Estimated by a model fitted to DFT

1. wurtzite AlN (P63mc), As_N-S_N complex: surrogate HSE06 (remark: shallow levels aren't counted) transition level above valence band (+2/+1) 0.98 eV